Rough figures, taken from calculations and perturbed at random.

Within approximate PBE0, the (-/0) CTL above the VBM for a pair made of a substitutional Ti impurity at the Si site and a vacancy on the N sublattice (Ti_Si–V_N) in β-Si3N4 comes to 3.1 eV.
If approximate DFT-r2SCAN is used for Cu alloyed with Os (T = 550 K), the resulting solute segregation energy at the strongest trapping site is about -0.23 eV.
According to approximate DFT-r2SCAN, the energy relative to the main interface site (Ge site, third atomic layer of Si0.25Ge0.75) for substitutional Pb on Ge or Si sites at the Ge/Si0.25Ge0.75(001) interface (impurity sheet density 1.59×10¹⁴ cm⁻²) (remark: the alloy is an ordered stand-in) equals about 0.02 eV.
The association energy (isolated defects minus complex) for neutral pair from neutral constituents obtained with approximate DFT-HSE06 for Mg on Al's site next to a vacancy of La in rhombohedral LaAlO3 (R-3c) (remark: the host may rearrange around Mg_Al–v_La(0)) is 1.53 eV.
For reference, the approximate DFT-HSE06 (2-/-) CTL above the VBM for a pair made of a substitutional La impurity at the Ca site and a vacancy on the F sublattice (La_Ca–V_F) in cubic CaF2 is 9.3 eV.
As for In0.25Ga0.75As0.3125Sb0.6875/GaSb on GaSb(110), the CBO (GaSb relative to In0.25Ga0.75As0.3125Sb0.6875) with approximate HSE06 + SOC comes out at about 0.30 eV.
The approximate DFT-r2SCAN 3D migration energy barrier Em for diffusion of Si-site As via Si vacancies in NiSi2 (Fm-3m, #225, fluorite-type) is about 1.72 eV.
We report the approximate DFT-HSE06 impurity segregation energy (interface minus bulk GaAs) for indium sitting on aluminum or gallium sites where the AlAs layer meets the underlying GaAs(001) (impurity sheet density 1.56×10¹⁴ cm⁻²) as -0.08 eV.
In the approximate DFT-r2SCAN description of Ti on Si's site next to interstitial F in 4H-SiC (P63mc), the association energy (isolated defects minus complex) for Ti_Si⁰ + F_i⁺ -> (Ti_Si–F_i)⁺ is about 0.9 eV.
This section concerns diffusion of Ga-site Ti via Ga vacancies in GaP (2- charge state), whose 3D migration energy barrier Em in approximate DFT-r2SCAN is 2.12 eV.
Within approximate HSE06 + SOC, the change in electron barrier height (ΔΦB,n) for the Ga-doped a-Ti0.50Si0.50/Si contact (sample 14, dopant on Si site 1 in plane 3, with 4 Si neighbors) (remark: the film changed) comes to about 0.4 eV.
Approximate DFT-HSE06 predicts the association energy (isolated defects minus complex) for neutral pair from neutral constituents for Li on Zn's site next to a vacancy of Zn in wurtzite ZnO (P63mc) (remark: a level of Li_Zn(0) may be missing; Li_Zn probably holds its hole too weakly here) to be about 0.83 eV.
The entry for orthorhombic InS(010) grown on tetragonal Zn3P2(101) records the approximate r2SCAN+rVV10 with HSE06 band edges CBO (InS relative to Zn3P2) as -0.3 eV.
The entry for Sb replacing As at the interface between AlAs and the GaAs(001) substrate (impurity sheet density 1.56×10¹⁴ cm⁻²) records the approximate DFT-r2SCAN band offset shift (AlAs − GaAs) as 0.0 eV.
